Estimates, from a fitted model

Columns: ML-estimated band gap [electron volts]; ML-estimated Young's modulus [GPa]
NaBi<sub>0.2</sub>Sb<sub>0.8</sub>S<sub>2</sub> 1.39 39.1
H<sub>2</sub>PbC<sub>2</sub>O<sub>2</sub>N<sub>2</sub>Br<sub>2</sub> 3.66 23.3
In1 La1 Te4 Zn1 1.07 44.7
LiMnC<sub>3</sub>S<sub>3</sub> 2.57 28.9
Sm<sub>0.2</sub>La<sub>1.8</sub>Mo<sub>3</sub>O<sub>12</sub> 3.83 71
Li2Mn3H10Se3O18 3.54 50
Ba<sub>3</sub>La<sub>2</sub>Sc<sub>3</sub>Fe<sub>3</sub>O<sub>15</sub> 2.21 170
As<sub>1.4</sub>Sb<sub>0.6</sub>Se<sub>5</sub>Sr<sub>2</sub> 1.31 43.7
K<sub>3</sub>Al<sub>3</sub>Si<sub>7</sub>S<sub>20</sub> 3.96 37.5
MgH<sub>6</sub>C<sub>2</sub>O<sub>7</sub> 4.94 42.0
KSmGeS<sub>4</sub> 3.10 37.4
Cs<sub>0.04</sub>K<sub>0.96</sub>GaS<sub>3</sub> 2.84 29.0
Cd<sub>2</sub>BN<sub>2</sub>Br 2.62 61
CuIrZn0.9Cd0.1Se4 0.71 77
Ca<sub>4</sub>As<sub>1.88</sub>Sb<sub>0.12</sub>S 1.74 78
CuGa<sub>0.23</sub>In<sub>0.77</sub>S<sub>2</sub> 1.62 74
Al<sub>0.17</sub>Ga<sub>0.83</sub>P 2.31 133
AlAuS<sub>2</sub> 2.88 73
CaPRbS4 [Pnma] 3.75 30.5
Pb<sub>0.96</sub>Li<sub>0.04</sub>O<sub>2</sub> 1.75 119
CdAg<sub>2</sub>GeSe<sub>4</sub> 1.42 39.8
AlLiI<sub>4</sub>O<sub>12</sub> 4.40 53
SrP<sub>1.92</sub>As<sub>0.08</sub>O<sub>6</sub> 7.35 81
Ga2Si0.6C0.4SnO6 3.92 92